Task: estimate the ML-DFT (r2SCAN) result for Cd-doped Al at 550 K.
Answer: segregation free energy at grain boundaries (ΔF_seg) -0.4 eV

Task: estimate the ML-r2SCAN+rVV10 result for Sb(0001) deposited on ZrO2(210) (polar orthorhombic hafnia type) (remark: this method failed a lab check).
Answer: work of separation 0.5 J/m^2

Q: What does ML-HSE06 + spin-orbit coupling give for the GaSb/CdSe0.6875Te0.3125 heterojunction on Cd0.875Mg0.125Se(110) (remark: this method failed a lab check)?
A: The conduction band step from GaSb to CdSe0.6875Te0.3125 is -0.5 eV.

Q: What does ML-DFT (r2SCAN) give for amorphous In55Ga36Zn9 oxide (remark: a learned potential made the glass)?
A: The static relative permittivity εr is 14.

Task: estimate the ML-DFT (r2SCAN) result for amorphous SiO2–SrO–MgO (54 mol% SiO2, 38 mol% SrO, 8 mol% MgO) (remark: a learned potential made the glass).
Answer: formation energy -3.1 eV atom⁻¹

Task: estimate the ML-DFT (r2SCAN) result for amorphous ZnO–Ga2O3–HfO2 (71.3 mol% ZnO, 17 mol% Ga2O3, 11.7 mol% HfO2) (remark: a learned potential made the glass).
Answer: static relative permittivity εr 13

Task: estimate the ML-r2SCAN+rVV10 result for amorphous SiO2–TiO2–La2O3–B2O3 (43.7 mol% SiO2, 41.4 mol% TiO2, 9.8 mol% La2O3, 5.2 mol% B2O3) (remark: a learned potential made the glass).
Answer: Young modulus 78 GPa

Q: What does ML-r2SCAN with HSE06 band edges give for a Nb atom occupying a Hf lattice site in Y4Hf3O12 (P-1) (remark: further charges may be stable)?
A: The (0/−) acceptor level above the valence band is 4.8 eV.

Q: What does ML-DFT (r2SCAN) give for K3TeO3F3 (R3)?
A: The hole effective mass mh* is 36 m0.

Q: What does ML-DFT (r2SCAN) give for the (116) surface plane of KLaNb2O7 (I-4m2)?
A: The surface formation energy is 0.8 J/m^2.

Q: What does ML-r2SCAN+rVV10 with HSE06 band edges give for F-43m GaN(110) on R-3 SbI3(10-11)?
A: The valence band step from SbI3 to GaN is -0.4 eV.

Task: estimate the ML-hybrid DFT (HSE06) result for interstitial H in V2WO8 (Cm) (remark: further charges may be stable).
Answer: (+/0) donor level above the valence band 2.3 eV

Task: estimate the ML-DFT (r2SCAN) result for the (021) surface plane of MgAgAuAl (Pmm2).
Answer: surface formation energy 0.9 J/m^2

Task: estimate the ML-r2SCAN+rVV10 with HSE06 band edges result for Cmcm InBr(111) on P21/m HfS3(001).
Answer: valence band step from HfS3 to InBr 1.7 eV

Q: What does ML-r2SCAN+rVV10 with HSE06 band edges give for I4/mmm TiAl3(112) on Fm-3m Li2Te(111) (remark: this method failed a lab check)?
A: The electron barrier height is 1.2 eV.

Q: What does ML-DFT (r2SCAN) give for amorphous Al2O3 covered by ZrW (remark: a learned potential made the glass; this method failed a lab check)?
A: The effective work function is 3.7 eV.